Predictions of a model fitted to DFT (not first-principles results):

1. MnO2(100)/HoTe(100): ML-r2SCAN+rVV10 (remark: this method failed a lab check) work of separation 3.5 J/m²
2. Na(111)/Al(111): ML-r2SCAN+rVV10 (remark: this method failed a lab check) work of separation 0.9 J/m²